A fitted model's guesses for possibly hypothetical materials (not first-principles results)

Q: What does ML-DFT (r2SCAN) give for Co2Th in #67?
A: The N(E_F) is 0.73 per eV per atom.

Q: What does ML-r²SCAN with HSE06 band edges give for Pd2B on top of Ge(110) (remark: this method failed a lab check)?
A: The hole injection barrier is 0.05 eV.

Q: What does ML-r²SCAN+rVV10 with HSE06 band edges give for tetragonal Cu2CdSiTe4(103)/orthorhombic PbZrO3(001)?
A: The electron barrier from PbZrO3 into Cu2CdSiTe4 is -0.77 eV.

Task: estimate the ML-r²SCAN shifted to the HSE06 gap+SOC result for Bi2O6Sr3 in #139.
Answer: birefringence in the long-wavelength limit 0.28

Q: What does ML-r²SCAN shifted to the HSE06 gap+SOC give for La2Li3Te6Y in #15?
A: The 589 nm refractive index is 3.21.

Q: What does ML-DFT (r2SCAN) give for Ru2Ta3W3 in #71?
A: The R at λ = 450 nm is 57.7 %.

Q: What does ML-r²SCAN+rVV10 shifted to the HSE06 gap give for Sr6Sn2NF in Fm-3m?
A: The direct absorption onset at α = 10 μm⁻¹ is 1.25 eV.

Task: estimate the ML-DFT (r2SCAN) result for O6PoSr2V in #14.
Answer: arithmetic mean of the phonon frequencies 286 1/cm

Task: estimate the ML-DFT (r2SCAN) result for IrS4Ti in #14.
Answer: interconnect figure of merit ρλ 31.2 ×10⁻¹⁶ Ω m²

Q: What does ML-DFT (r2SCAN) give for B3Fe4Sb2U in #8?
A: The ε_2^inter(1 eV) is 32.9.

Task: estimate the ML-DFT (r2SCAN) result for Ga2Rh3Zr2 in #160.
Answer: ρλ along the most favorable axis 20.5 ×10⁻¹⁶ Ω m²

Q: What does ML-r²SCAN+SOC give for AgNpCeO6 in Pnna?
A: The linear spin-splitting coefficient of the conduction band is 0.0000 eV Å.

Task: estimate the ML-r²SCAN+rVV10 and r²SCAN result for SbSrTeY in #160.
Answer: effective g_33 along the optimum direction 13 mV m/N

Task: estimate the ML-DFT (r2SCAN) result for AsBaF7 in #11.
Answer: vibrational free energy at 1000 K -287 meV atom⁻¹

Task: estimate the ML-DFT (r2SCAN) result for K2TeS2O6 in C2/c.
Answer: energy separation between the two lowest conduction bands 0.19 eV

Q: What does ML-DFT (r2SCAN) give for AuHf5NbTi21 in #119?
A: The ε_2^inter(5 eV) is 7.18.

Task: estimate the ML-DFT (r2SCAN) result for Br4F4Fr3Tl3 in #34.
Answer: bandgap pressure coefficient α_P -129 meV/GPa

Q: What does ML-DFT (r2SCAN) give for ZnGa7Cu48Sn8 in Pbcm (remark: probably metallic, and in good metals electrons carry most of the heat)?
A: The minimum lattice thermal conductivity is 0.92 W/mK.

Task: estimate the ML-r²SCAN+rVV10 result for Bi3Ca2Pt4Sn in #115.
Answer: minimum unscreened ħω_p over polarizations 3.38 eV

Q: What does ML-DFT (r2SCAN) give for Au7Ca2Cd12 in #174?
A: The density is 10.4 g/cm^3.

Task: estimate the ML-DFT (r2SCAN) result for Ca2Ni3Sr2 in #166.
Answer: cohesive energy with SOC 3.05 eV atom⁻¹

Task: estimate the ML-DFT (r2SCAN) result for Cu3Pd11PtTc6 in #215.
Answer: electronic density of states at the Fermi level N(E_F) 0.86 per eV per atom

Task: estimate the ML-DFT (r2SCAN) result for GdLi2Se4Y in #10.
Answer: hole DOS mass m_dh 1.57 mₑ

Q: What does ML-DFT (r2SCAN) give for O6SnWZn in #163?
A: The vibrational free energy at 298 K is 40 meV atom⁻¹.

Task: estimate the ML-r²SCAN+U result for Ca2Cl2NiO10W4 in #2.
Answer: estimated dE_g^dir/d ln V 0.10 eV

Task: estimate the ML-DFT (r2SCAN) result for AgGa2Ir2 in #15.
Answer: minimum unscreened ħω_p over polarizations 2.70 eV

Task: estimate the ML-DFT (r2SCAN) result for Ho2La3Ni12Si6Tl2 in #64.
Answer: interconnect figure of merit ρλ 21.1 ×10⁻¹⁶ Ω m²

Q: What does ML-r²SCAN+rVV10 give for SrZrAl2CoSe7 in Cm?
A: The estimated band gap volume deformation potential is 1.74 eV.

Task: estimate the ML-r²SCAN+rVV10 result for Br12Ca3Y5 in #42.
Answer: cohesive energy of the solid 4.25 eV atom⁻¹

Task: estimate the ML-DFT (r2SCAN) result for O2Sb4Sn3Ti in #82.
Answer: volume 26.7 Å3/atom

Q: What does ML-r²SCAN+rVV10 give for Cs2F6Ru in #225?
A: The largest spin magnetic moment in an atom-centered sphere is 1.15 Bohr magnetons.

Task: estimate the ML-r²SCAN+U result for Na2U3SnO12 in P-1.
Answer: E(VB) − E(VB−1) in the spin channel of the valence-band maximum 0.110 eV